# Estimates from a network trained on simulations for known or invented materials (not calculations)

an ML model of a learned potential predicts that amorphous As76Mg15Sc9 oxynitride with 17% N has a ρ_mass of 3.89 g/cm³.

an ML model of a learned potential predicts that glassy Si0.95Zr0.05O2 has a ρ_mass of 2.30 g/cm³.

an ML model of a learned potential predicts that glassy Y0.4Ge0.36Mg0.24O1.25N0.2 has a ρ_mass of 4.38 g/cm³.

an ML model of a learned potential predicts that amorphous Si56La44 oxynitride with 10% N has a ρ_mass of 4.40 g/cm³.

an ML model of a learned potential predicts that glassy SiO2-Al2O3-MgO (16.2 mol% MgO and 15.6 mol% Al2O3, balance SiO2) has a ρ_mass of 2.42 g/cm³.

an ML model of a learned potential predicts that glassy Te33Se29Ge20Si18 has a ρ_mass of 4.22 g/cm³.

an ML model of a learned potential predicts that amorphous Y40Ti34Si18Sc8 oxide has a ρ_mass of 4.35 g/cm³.

an ML model of a learned potential gives amorphous As29Ge6Te65 a ρ_mass of 5.41 g/cm³.

an ML model of a learned potential predicts that glassy Se42As39Si19 has a ρ_mass of 3.66 g/cm³.

an ML model of a learned potential gives glassy Al2O3-SiO2-Sc2O3 (36.2 mol% Al2O3 and 21.3 mol% Sc2O3, balance SiO2) a ρ_mass of 2.93 g/cm³.

an ML model of a learned potential gives amorphous Si64La26Ga10 oxynitride with 31% N a ρ_mass of 3.96 g/cm³.

an ML model of a learned potential predicts that glassy Se36As26Ge25Si13 has a ρ_mass of 4.21 g/cm³.

an ML model of a learned potential predicts that amorphous Ge31Al16Sb17S36 has a ρ_mass of 3.92 g/cm³.

an ML model of a learned potential gives glassy Si0.52Al0.42Ti0.06O0.95N0.56 a ρ_mass of 2.82 g/cm³.

an ML model of a learned potential gives amorphous Sb62Sc32Mg6 oxynitride with 28% N a ρ_mass of 4.82 g/cm³.

an ML model of a learned potential predicts that amorphous As25Ge12S63 has a ρ_mass of 2.74 g/cm³.